| formula | symmetry | method | remark | ω_max(Γ) [cm^-1] |
|---|---|---|---|---|
| RbTlF4 | P2_12_12_1, no. 19 | ML-r2SCAN+rVV10 | without LO-TO splitting | 490 |
| ordered Mg0.8Cd0.2Te | P-1, no. 2 | ML-r2SCAN+rVV10 | without LO-TO splitting | 279 |
| Ba3Ca3As4O12 | P1 | ML-r²SCAN | without LO-TO splitting | 786 |
| BeAu2(SO4)4 | Fdd2, no. 43 | ML-r²SCAN | without LO-TO splitting | 1360 |
| Sn3Cl8 | P2_1/c, no. 14 | ML-r2SCAN+rVV10 | without LO-TO splitting | 325 |
| Ba2Tl2O5 | P4/mmm, no. 123 | ML-r²SCAN | without LO-TO splitting | 593 |
| CoHf4S8 | C2/m, no. 12 | ML-r²SCAN | without LO-TO splitting | 360 |
| Fe2CP3O12 | P63/m | ML-r2SCAN+U | without LO-TO splitting | 1443 |
| Gd3GaO6 | Cmc2_1, no. 36 | ML-r2SCAN+U | without LO-TO splitting | 657 |
| Na4Al3Ti3O12I | P-43n, no. 218 | ML-r²SCAN | without LO-TO splitting | 962 |
| ordered Zn0.5Cd0.5Te0.5Se0.5 | Cc, no. 9 | ML-r2SCAN+rVV10 | without LO-TO splitting | 203 |
| GaV3O9 | P21/c | ML-r²SCAN | without LO-TO splitting | 1060 |
| Sr3MgO4 | R-3m, no. 166 | ML-r²SCAN | without LO-TO splitting | 515 |
| Sc2HfO5 | Cmcm, no. 63 | ML-r²SCAN | without LO-TO splitting | 745 |
| alpha-Li5GaO4 | - | ML-r²SCAN | without LO-TO splitting | 737 |
| Na2Mg2Al(NbO4)3 | C2, no. 5 | ML-r²SCAN | without LO-TO splitting | 870 |
| AgIn5O8 | F-43m, no. 216 | ML-r²SCAN | without LO-TO splitting | 613 |
| AgBi2RuO6 | R3 | ML-r²SCAN | without LO-TO splitting | 627 |
| BaSnTe2 | P4/mmm, no. 123 | ML-r2SCAN+rVV10 | without LO-TO splitting | 118 |
| Ba2LaInO5 | Cmc2_1, no. 36 | ML-r²SCAN | without LO-TO splitting | 564 |
| YMgIn | P-62m, no. 189 | ML-r²SCAN | without LO-TO splitting | 266 |
| Sr3Y2Si3O12 | Ia-3d, no. 230 | ML-r²SCAN | without LO-TO splitting | 947 |
| K2SnF6 | Pbca, no. 61 | ML-r²SCAN | without LO-TO splitting | 587 |
| C5H6AgNO3 | P2_1, no. 4 | ML-HSE06 | without LO-TO splitting | 3434 |